crystal & theory & remark & Young's modulus [GPa] \\
\hline
amorphous Si79O21 at 2.414 g/cm³ & ML-r²SCAN+rVV10 & a learned potential made the glass & 113 \\
non-crystalline (SnO$_2$)$_{0.581}$(ZnO)$_{0.302}$(Al$_2$O$_3$)$_{0.067}$(In$_2$O$_3$)$_{0.05}$ & ML-r²SCAN+rVV10 & a learned potential made the glass & 123 \\
amorphous P13Ge6Te28S53 & ML-r²SCAN+rVV10 & a learned potential made the glass & 15.7 \\
amorphous Ge54Ag15Te31 & ML-r²SCAN+rVV10 & a learned potential made the glass & 46.3 \\
non-crystalline Ba$_{0.85}$Mg$_{0.15}$O$_{0.715}$N$_{0.19}$ & ML-r²SCAN+rVV10 & a learned potential made the glass & 37.8 \\
a-W$_{72}$Ir$_{23}$Au$_5$ & ML-DFT-r2SCAN & a learned potential made the glass; the modulus is about 15% above a fully relaxed glass's & 216 \\
amorphous Al57Ge25Ni18 oxide & ML-r²SCAN+rVV10 & a learned potential made the glass & 127 \\
non-crystalline Li$_{18}$Sb$_{21}$Se$_{40}$S$_{21}$ & ML-r²SCAN+rVV10 & a learned potential made the glass & 23.3 \\
amorphous Si59B15Ti13Na13 oxide & ML-r²SCAN+rVV10 & a learned potential made the glass & 52.8 \\
amorphous Ta74Al14Nb12 oxide & ML-r²SCAN+rVV10 & a learned potential made the glass & 89 \\
amorphous Sb5Se48S47 & ML-r²SCAN+rVV10 & a learned potential made the glass & 11.0 \\
non-crystalline La$_{16}$Sb$_{51}$S$_{33}$ & ML-r²SCAN+rVV10 & a learned potential made the glass & 35.2 \\
non-crystalline (Nb$_2$O$_5$)$_{0.739}$(SiO$_2$)$_{0.261}$ & ML-r²SCAN+rVV10 & a learned potential made the glass & 62 \\
non-crystalline Ca$_{71}$H$_{29}$ (2.291 g/cc) & ML-r²SCAN+rVV10 & a learned potential made the glass & 33.6 \\
non-crystalline Ge$_{16}$Si$_{36}$Se$_{48}$ & ML-r²SCAN+rVV10 & a learned potential made the glass & 31.9 \\
non-crystalline (Ga$_2$O$_3$)$_{0.58}$(Ta$_2$O$_5$)$_{0.42}$ & ML-r²SCAN+rVV10 & a learned potential made the glass & 92 \\
non-crystalline (TiO$_2$)$_{0.646}$(CaO)$_{0.328}$(P$_2$O$_5$)$_{0.026}$ & ML-r²SCAN+rVV10 & a learned potential made the glass & 95 \\
non-crystalline (TiO$_2$)$_{0.83}$(HfO$_2$)$_{0.17}$ & ML-r²SCAN+rVV10 & a learned potential made the glass & 129 \\
glassy Bi₂₄.₇Ge₈.₂Sn₄.₅O₆₂.₅ & ML-r²SCAN+rVV10 & a learned potential made the glass & 53 \\
non-crystalline In$_{13}$Ag$_9$Ge$_5$Se$_{73}$ & ML-r²SCAN+rVV10 & a learned potential made the glass & 23.8 \\
non-crystalline Sb$_{15}$Te$_{85}$ & ML-r²SCAN+rVV10 & a learned potential made the glass & 20.1 \\
non-crystalline (SiO$_2$)$_{0.89}$(SnO$_2$)$_{0.11}$ & ML-r²SCAN+rVV10 & a learned potential made the glass & 67 \\
non-crystalline In$_{11}$As$_{47}$Se$_{42}$ & ML-r²SCAN+rVV10 & a learned potential made the glass & 22.8 \\
non-crystalline (SiO$_2$)$_{0.777}$(La$_2$O$_3$)$_{0.143}$(SnO$_2$)$_{0.08}$ & ML-r²SCAN+rVV10 & a learned potential made the glass & 70 \\
non-crystalline Si$_{58}$N$_{42}$ (at.%, 2.414 g/cc) & ML-r²SCAN+rVV10 & a learned potential made the glass & 157 \\
non-crystalline (Nb$_2$O$_5$)$_{0.529}$(La$_2$O$_3$)$_{0.394}$(ZrO$_2$)$_{0.077}$ & ML-r²SCAN+rVV10 & a learned potential made the glass & 77 \\
non-crystalline Sn$_5$Te$_{78}$Se$_{17}$ & ML-r²SCAN+rVV10 & a learned potential made the glass & 19.1 \\
a-W$_{78}$Zr$_{12}$Ta$_{10}$ & ML-DFT-r2SCAN & a learned potential made the glass; the modulus is about 15% above a fully relaxed glass's & 182 \\
amorphous La61Zr33Te6 oxide & ML-r²SCAN+rVV10 & a learned potential made the glass & 90 \\
non-crystalline Al$_{0.83}$Zr$_{0.09}$Si$_{0.08}$O$_{0.634}$N$_{0.634}$ & ML-r²SCAN+rVV10 & a learned potential made the glass & 190 \\
non-crystalline (TiO$_2$)$_{0.57}$(MgO)$_{0.23}$(WO$_3$)$_{0.2}$ & ML-r²SCAN+rVV10 & a learned potential made the glass & 95 \\
non-crystalline Si$_{0.76}$Ti$_{0.24}$O$_{0.563}$N$_{0.958}$ & ML-r²SCAN+rVV10 & a learned potential made the glass & 169 \\